Estimated by a model fitted to DFT

{"formula": "Fdd2 Y3Ge5(010) on P21/m HfSe3(001)", "xc": "estimated r2SCAN+rVV10", "remark": "this method failed a lab check: work of separation", "work of separation [J/m2]": 0.9}
{"formula": "LiC(011)/BaGeF6(10-10)", "xc": "estimated r2SCAN+rVV10", "work of separation [J/m2]": 0.4}
{"formula": "TiW(100) [bcc (100)]/Cu(111)", "xc": "estimated r2SCAN+rVV10", "work of separation [J/m2]": 3.4}
{"formula": "CoSi(110)/HoTe(100)", "xc": "estimated r2SCAN+rVV10", "work of separation [J/m2]": 1.7}
{"formula": "F-43m BN(110) on P4/nmm LiOH(001)", "xc": "estimated r2SCAN+rVV10", "work of separation [J/m2]": 0.4}
{"formula": "Ba2ZnAs2(010)/Na2HgO2(001)", "xc": "estimated r2SCAN+rVV10", "work of separation [J/m2]": 0.6}
{"formula": "InBi(001)/BaAgSb(10-10)", "xc": "estimated r2SCAN+rVV10", "remark": "this method failed a lab check: work of separation", "work of separation [J/m2]": 0.8}
{"formula": "Pd3Sn(100)/t-ZrO2(001)", "xc": "estimated r2SCAN+rVV10", "remark": "this method failed a lab check: work of separation", "work of separation [J/m2]": 1.3}
{"formula": "Ama2 Sr2SnS4(010) on I-42d ZnSnAs2(110)", "xc": "estimated r2SCAN+rVV10", "work of separation [J/m2]": 0.6}
{"formula": "Ag(111)/CoSi(001)", "xc": "estimated r2SCAN+rVV10", "remark": "this method has passed no lab check, and failed one on pairs that react", "work of separation [J/m2]": 2.2}
{"formula": "Ti2O(01-11)/NiS(11-20)", "xc": "estimated r2SCAN+rVV10", "work of separation [J/m2]": 2.9}
{"formula": "Be(0001)/WO2(111)", "xc": "estimated r2SCAN+rVV10", "remark": "this method has passed no lab check, and failed one on pairs that react", "work of separation [J/m2]": 1.7}